Neural-network predictions for possibly hypothetical materials (not simulated directly):

compound & space group & system & method & remark & result \\
\hline
LiYCdCl$_6$ & P$\bar{3}$1c & - & ML-r2SCAN+rVV10 & - & hole effective mass m$_h$* 3.18 m_0 \\
amorphous (B$_2$O$_3$)$_{0.718}$(Li$_2$O)$_{0.1}$(BaO)$_{0.182}$ & - & - & ML-r2SCAN with HSE06's shift & a learned potential made the glass; this method failed a lab check & predicted optical band gap (Tauc) 7.09 eV \\
Ca$_3$Bi$_4$ & P$\bar{4}$m2 & - & ML-DFT (r2SCAN) & without LO-TO splitting & top zone-centre optical mode 170 cm^-1 \\
AlPoGa2Te4 & P-1 & - & ML-r2SCAN+rVV10 & - & predicted band gap E$_g$ 0.94 eV \\
Hf$_4$AuZn$_4$ & C2/m & - & ML-DFT (r2SCAN) & - & heat of formation -0.28 eV/atom \\
CuAu(101)/β-gallia-type Ga$_2$O$_3$(010) interface & - & - & ML-r2SCAN+rVV10 & this method failed a lab check & work of separation 1.45 J m⁻² \\
ordered Mg$_{0.5}$Zn$_{2.5}$Hf$_2$ & P4/mmm & (101) surface plane & ML-DFT (r2SCAN) & - & surface energy σ 1.80 J m⁻² \\
NaCoPtO4 & Imma & (121) surface, from the bulk band edges & ML-hybrid DFT (HSE06) & - & E$_{vac}$ − E$_{VBM}$ 6.21 eV \\
Pnnm OsP$_2$(101) on top of F$\bar{4}$3m GaAs(111)B & - & - & ML-r2SCAN+rVV10 with HSE06 band edges & - & valence-band offset (OsP$_2$ minus GaAs) -0.15 eV \\
amorphous Sb43S36Se21 & - & - & ML-r2SCAN+rVV10 & a learned potential made the glass & mass per unit volume 4.60 g/cm3 \\
monolayer antimonene on Cu(110) & - & - & ML-r2SCAN+rVV10 & - & work per unit area to rigidly separate the interface 1.31 J m⁻² \\
P$\bar{6}$m2 MoP(10$\bar{1}$1) on a Fd$\bar{3}$m MgAl$_2$O$_4$(100) substrate & - & - & ML-r2SCAN+rVV10 & this method failed a lab check & work of separation 1.84 J m⁻² \\
Sr$_2$CeUO$_6$ & P2$_1$/c & (11$\bar{3}$) surface plane, from the bulk band edges & ML-hybrid DFT (HSE06) & - & E$_{vac}$ − E$_{VBM}$ 3.92 eV \\
BaSrSn2B4O12 & R-3m & - & ML-DFT (r2SCAN) & without LO-TO splitting & top zone-centre optical mode 1329 cm^-1 \\
Na$_4$TaNb$_7$As$_4$O$_{32}$ & P$\bar{1}$ & - & ML-hybrid DFT (HSE06) & - & predicted band gap E$_g$ 4.09 eV \\
SrAl$_2$Ge$_2$O$_8$ & P$\bar{3}$ & (10$\bar{1}$0) surface plane, from the bulk band edges & ML-hybrid DFT (HSE06) & - & E$_{vac}$ − E$_{VBM}$ 8.65 eV \\
KTaO3/LaGa0.25Sc0.75O3 on Ba0.5Pb0.5Sn0.5Ti0.5O3(001) & - & - & an ML model of a dielectric-dependent hybrid+SOC & this method failed a lab check & conduction-band offset (LaGa$_{0.25}$Sc$_{0.75}$O$_3$ minus KTaO$_3$) 2.69 eV \\
amorphous Ge$_{28}$Te$_{57}$S$_{15}$ & - & - & ML-DFT (r2SCAN) & a learned potential made the glass & static dielectric constant 21.3 \\
ordered Mg$_{0.25}$Cd$_{0.75}$Te & R$\bar{3}$c & - & ML-DFT (r2SCAN) & - & clamped-ion permittivity ε$_∞$ computed with the r2SCAN functional 7.20 \\
amorphous As$_{35}$Sb$_{23}$Se$_{42}$ & - & - & ML-r2SCAN+rVV10 & a learned potential made the glass & mass per unit volume 4.98 g/cm3 \\
Fe$_3$As & R$\bar{3}$m & - & ML-DFT (r2SCAN) & - & rigidity modulus 50 GPa \\
Ca$_3$Be$_4$Hg$_2$Te$_4$Se$_2$ & P4/mmm & - & ML-DFT (r2SCAN) & - & electron-phonon resistivity at 300 K 43.4 micro-ohm cm \\
amorphous (GeO$_2$)$_{0.453}$(MgO)$_{0.442}$(Y$_2$O$_3$)$_{0.105}$ & - & - & ML-hybrid DFT (HSE06) & a learned potential made the glass & predicted bandgap energy with band tails included 4.78 eV \\
K$_4$Ru$_2$Br$_5$Cl$_5$O & I4mm & (110) surface plane, from the bulk band edges & ML-hybrid DFT (HSE06) & - & E$_{vac}$ − E$_{VBM}$ 6.42 eV \\